Surrogate-model predictions

| Formula | Method | Remark | Work of separation [J/m²] |
|---|---|---|---|
| Ru7B3(0001) covered by WC(11-20) | ML-predicted r2SCAN+rVV10 | - | 5.38 |
| AlP(110) covered by Ti2N(210) | ML-predicted r2SCAN+rVV10 | this method failed a lab check: work of separation | 2.48 |
| NaCl(110) covered by LaGaO3(100) | ML-predicted r2SCAN+rVV10 | - | 1 |
| Ir(111) covered by HoRh(111) | ML-predicted r2SCAN+rVV10 | - | 4.16 |
| HoTl(100) covered by HfH2(112) | ML-predicted r2SCAN+rVV10 | - | 2.34 |
| P4/mmm BaNb7O9(001) on F-43m BN(110) | ML-predicted r2SCAN+rVV10 | this method failed a lab check: work of separation | 1.11 |
| In(110) covered by La10Si8O3(10-10) | ML-predicted r2SCAN+rVV10 | - | 1.58 |
| Mo3Ge(100) covered by Be(10-11) | ML-predicted r2SCAN+rVV10 | - | 3.76 |
| BaSe(100) covered by HfO2(001) (Pbca) | ML-predicted r2SCAN+rVV10 | - | 0.88 |
| BiNbO4(100) covered by BiTaO4(010) | ML-predicted r2SCAN+rVV10 | - | 0.54 |
| C2/m TaAs2(20-1) on C2/c CaAl4O7(100) | ML-predicted r2SCAN+rVV10 | this method failed a lab check: work of separation | 0.67 |
| tetragonal BaTiO3(100) covered by FeB(110) | ML-predicted r2SCAN+rVV10 | this method failed a lab check: work of separation | 1.52 |
| LaCu2(10-11) covered by Pd7Se4(110) | ML-predicted r2SCAN+rVV10 | - | 2.62 |
| RuB2(110) covered by Co2B(101) | ML-predicted r2SCAN+rVV10 | - | 4.16 |
| LaSn3(110) covered by Mo3Al2C(110) | ML-predicted r2SCAN+rVV10 | - | 2.52 |
| ZnCN2(110) covered by BeSiN2(010) | ML-predicted r2SCAN+rVV10 | - | 1.22 |
| TiSi2(111) (Fddd) covered by Bi(01-12) | ML-predicted r2SCAN+rVV10 | - | 0.96 |
| Im-3m Nb(100) on Fm-3m NiSi2(111) | ML-predicted r2SCAN+rVV10 | - | 4.05 |
| NaTlO2(10-14) covered by Ta(110) | ML-predicted r2SCAN+rVV10 | this method failed a lab check: work of separation | 4.43 |
| Fd-3m ScNi2(110) on Pbcn CaB2O4(001) | ML-predicted r2SCAN+rVV10 | this method failed a lab check: work of separation | 1.03 |
| P63/mmc Be(0001) on Fm-3m La(100) | ML-predicted r2SCAN+rVV10 | - | 2.57 |
| NbRuSb(100) covered by CuSe2(101) | ML-predicted r2SCAN+rVV10 | this method failed a lab check: work of separation | 2.22 |
| Sm2O2S(0001) covered by YbPd(110) | ML-predicted r2SCAN+rVV10 | this method failed a lab check: work of separation | 1.32 |
| Ni3Si(100) covered by NbC(100) | ML-predicted r2SCAN+rVV10 | - | 3.6 |